Learned estimates of DFT results for known or invented materials (not calculations):

| Formula | Space group | Case | Theory | Workfunction [eV] |
|---|---|---|---|---|
| FeNb<sub>3</sub>Se<sub>6</sub> (0001) surface | P6<sub>3</sub>22 | - | ML-r²SCAN | 4.35 |
| GaSr<sub>6</sub> (0001) surface | P-31c | - | ML-r²SCAN | 2.65 |
| BaCu2Zn | R-3m | (01-12) surface | ML-r²SCAN | 2.88 |
| Cu<sub>4</sub>MgP<sub>3</sub>V (001) surface | P4/nmm | - | ML-r²SCAN | 3.56 |
| MnSb<sub>4</sub>Sr<sub>2</sub>Zn (110) surface | Pm | - | ML-r²SCAN | 3.84 |
| Sc2AgRh | Fm-3m | (311) surface | ML-r²SCAN | 3.36 |
| MnP<sub>5</sub>Sc<sub>3</sub>Ti (102) surface | P4/nmm | - | ML-r2SCAN+rVV10 | 4.20 |
| La2Au6Sb | P-3 | (0001) surface | ML-r²SCAN | 4.08 |
| Ga<sub>2</sub>Mg<sub>2</sub>Sr (103) surface | I4/mmm | - | ML-r²SCAN | 3.49 |
| Pb4Ru4La13 | F-43m | (111) surface | ML-r2SCAN+rVV10 | 2.80 |
| Ni<sub>7</sub>Pt<sub>5</sub> (001) surface | P2 | - | ML-GGA-PBEsol | 5.28 |
| Ge<sub>4</sub>Pd (001) surface | P4/nbm | - | ML-GGA-PBEsol | 4.55 |
| Nd2InCu8Sn2Au6 | Amm2 | (115) surface | ML-r²SCAN | 4.24 |
| Ag<sub>7</sub>GeTi<sub>8</sub> (010) surface | P-1 | - | ML-r²SCAN | 4.08 |
| Ge<sub>2</sub>Rh<sub>3</sub>Si (011) surface | Pnma | - | ML-RPBE | 4.49 |
| Mo<sub>6</sub>Se<sub>8</sub>Sn Chevrel phase (01-12) surface | - | - | ML-r²SCAN | 5.18 |